A machine-learned model estimated all of the following values to approximate the stated functional; they are not calculations or measurements. Some random noise has been added.

Within estimated r²SCAN+rVV10, the impurity-modified work of separation for the Ir(111)/In2O3(0001) (corundum type) junction incorporating 11.5 atoms of C per square nanometre (remark: this method failed a lab check: a work of adhesion's change between two substrates) comes to 1.8 J/m².
Evaluating the separation energy per unit area (after relaxation, impurity kept on the side that minimizes the energy) for Sb(0001) on fluorite-type CoSi2(110) with 4.2e14 Mg atoms per square centimetre trapped beneath the film (remark: not checked against measurements) with estimated DFT-r2SCAN gives 0.90 J/m².
Within estimated r²SCAN+rVV10, the relaxed work of separation for the Na(110)/N-terminated TaN(11-21) (ε-TaN type) interface with a sheet density of 1.2e15 C atoms per cm² (remark: this method has passed no lab check, and failed one on pairs that react) comes to about 1.21 J/m².
The short answer is that the estimated DFT-r2SCAN relaxed adhesion energy (work per area to split the interface, minimized over which surface keeps the impurity) for K(110) bonded to TaN-terminated TaN(10-11) (tungsten carbide type) with S at a dose of 6.5e14 cm^-2 in between (remark: not checked against measurements) is 1.3 J/m².
The relaxed interfacial work of separation for the Fe(110)/β-NaFeO2-type MgSiN2(100) interface after the addition of N at a coverage of 2/3 ML (remark: this method failed its lab check), according to estimated r²SCAN+rVV10, is 1.8 J/m².
We consider Ag(111) on W5Si3-type Mo5Si3(101) with N at a coverage of 0.80 ML where the two meet (remark: not checked against measurements), for which the estimated DFT-r2SCAN impurity-modified work of separation is 1.07 J/m².
This section concerns NiAl(110) bonded to FeB-type TiB(210) with N at 0.57 monolayer coverage in between (remark: not checked against measurements), whose relaxed adhesion energy (work per area to split the interface, minimized over which surface keeps the impurity) in estimated DFT-r2SCAN is 1.6 J/m².
The value we adopt for the estimated DFT-r2SCAN film-substrate work of separation (including relaxation, with the impurity remaining on the surface where it is more stable) of rock salt-type HfC(001) covered first with B at a coverage of 0.89 ML and then with Y(0001) (remark: not checked against measurements) is 2.6 J/m².
We report the estimated r²SCAN+rVV10 work of adhesion (energy per area to part the interface into relaxed surfaces, leaving the impurity where the energy is lower) for Ca(111) bonded to aluminium diboride-type ScB2(10-11) with an amount of N equivalent to 0.78 ML in between (remark: this method has passed no lab check, and failed one on pairs that react) as about 2.97 J/m².
The interfacial work of separation (both surfaces relaxed, impurity retained by the one that binds it more strongly) for the Ag(111)-on-SiO2(001) (α-cristobalite type) interface carrying S at a coverage of 1.00 ML (remark: not checked against measurements), according to estimated DFT-r2SCAN, is 0.39 J/m².
For the W(110)/wurtzite-type ZnO(10-10) interface with O at 5.0 atoms per nm² (remark: not checked against measurements), estimated DFT-r2SCAN gives the separation energy per unit area (after relaxation, impurity kept on the side that minimizes the energy) as 1.1 J/m².
The table lists the estimated r²SCAN+rVV10 work of separation for Ir(001) in contact with rutile-type IrO2(101) across an interface containing 7.5 atoms/nm² of O (remark: this method has passed no lab check, and failed one on pairs that react) as about 1.9 J/m².
Entry for Ni(001) on delafossite-type PtCoO2(01-12) with Zr at 1/3 monolayer coverage between them (remark: this method has passed no lab check, and failed one on pairs that react): estimated r²SCAN+rVV10 work of adhesion (energy per area to part the interface into relaxed surfaces, leaving the impurity where the energy is lower) = 3.5 J/m².
With the estimated r²SCAN+rVV10 functional, the work of separation (relaxed, with the impurity staying on whichever surface gives the lower energy) for the Ta(110)/HfO2(001) (baddeleyite type) junction incorporating an amount of O equivalent to 0.18 ML (remark: this method failed a lab check: a work of adhesion's change between two substrates) works out to 2.2 J/m².
In the estimated DFT-r2SCAN description of an overlayer of Bi(0001) on Mo-terminated cubic perovskite-type SrMoO3(001) with S impurities at 6.4e14 cm⁻² at the buried interface (remark: not checked against measurements), the film-substrate work of separation (including relaxation, with the impurity remaining on the surface where it is more stable) is 0.2 J/m².
Within the estimated r²SCAN+rVV10 approximation, the relaxed work of adhesion for the CuPd(110)/rock salt-type VN(001) boundary decorated with F at 1/2 monolayer coverage (remark: this method has passed no lab check, and failed one on pairs that react) takes the value 1.0 J/m².
